Surrogate-model predictions

With surrogate HSE06, we obtain for K substituting for C directly beside substitutional Mg on the Si site in 4H-SiC (remark: shallow levels aren't counted) a ε(-2/-3) measured down from the conduction band edge of 0.52 eV.
Calculations on Mg occupying one Ga site with a single C interstitial as its nearest neighbour in wurtzite GaN with ML-estimated HSE06 (remark: shallow levels aren't counted) yield a E_C − ε(+1/0) of 1.51 eV.
With ML-HSE06, we obtain for interstitial Fe next to interstitial Na in cubic In2O3 (remark: shallow levels aren't counted) a charge transition level (+2/+1) below the conduction band minimum of 0.4 eV.
Calculations on one P atom in place of a host Ca atom with W at a site normally held by Ca as its nearest neighbour in fluorite CaF2 with ML-HSE06 (remark: shallow levels aren't counted) yield a E_C − ε(+3/+2) of 4.63 eV.
Calculations on the As_Hf-Mg_Hf pair in HfZrO4 (Pc) (an ordered alloy) with ML-HSE06 (remark: shallow levels aren't counted) yield an energy of the +1/-1 transition below the conduction band bottom of 4.45 eV.
With ML-predicted HSE06, we obtain for an extra Co atom between lattice sites and the Sr_Al substitutional defect on neighbouring sites in wurtzite AlN (remark: shallow levels aren't counted) a E_C − ε(+1/0) of 3.28 eV.
With ML-HSE06, we obtain for P at a site normally held by Ti and a single Be atom replacing Ti on neighbouring sites in anatase (TiO2) (remark: shallow levels aren't counted) a distance of the +2/+1 level below the conduction band of 2.91 eV.
With ML-predicted HSE06, we obtain for the As_O-La_Hf complex in monoclinic HfO2 (remark: shallow levels aren't counted) an energy of the +4/+2 transition below the conduction band bottom of 3.79 eV.
With estimated HSE06, we obtain for a N atom at an interstitial site beside Zr on the Si site in α-quartz SiO2 (P3221) (remark: shallow levels aren't counted) a 0/-1 level below the conduction band minimum of 4.01 eV.
With ML-HSE06, we obtain for Sb occupying one Zr site in the first coordination shell of the Ge-on-Zr substitution in monoclinic ZrO2 (remark: shallow levels aren't counted) a E_C − ε(+1/-1) of 1.69 eV.
With estimated HSE06, we obtain for a complex of substitutional Mo on the La sublattice and a Sr atom occupying a La site in hexagonal La2O3 (remark: shallow levels aren't counted) a CBM-referenced depth of ε(+1/0) of 2.72 eV.
Calculations on sulfur at a silicon site next to a N_i interstitial in zinc-blende SiGe (an ordered alloy) with ML-predicted HSE06 (remark: shallow levels aren't counted) yield a transition level below conduction band (+1/-1) of 0.16 eV.